# A fitted model's guesses for known or invented materials

We ran ML-DFT-r2SCAN on breathing pyrochlore CuInCr4S8 and found that its vibrational free energy F_vib at T = 298 K is 9 meV per atom.
When Cu3NiSe2S2 in C2 is calculated with ML-DFT-r2SCAN, the vibrational free energy F_vib at T = 298 K is -23 meV per atom.
We ran ML-r2SCAN+U on K3Co2F9 in Aem2 and found that its vibrational free energy F_vib at T = 298 K is 2 meV per atom.
We ran ML-r2SCAN+U+rVV10 on Co(InF4)2 in C2/c and found that its vibrational free energy F_vib at T = 298 K is 14 meV per atom.
We ran ML-DFT-r2SCAN on Cu2HfSb in I4/m and found that its vibrational free energy F_vib at T = 298 K is -40 meV per atom.
When Pa5Te6 in P-3m1 is calculated with ML-r2SCAN+rVV10, the vibrational free energy F_vib at T = 298 K is -63 meV per atom.
We ran ML-DFT-r2SCAN on Ag3P in Pmmn and found that its vibrational free energy F_vib at T = 298 K is -55 meV per atom.
We ran ML-DFT-r2SCAN on RbK2Cu2F7 in P21/c and found that its vibrational free energy F_vib at T = 298 K is -9 meV per atom.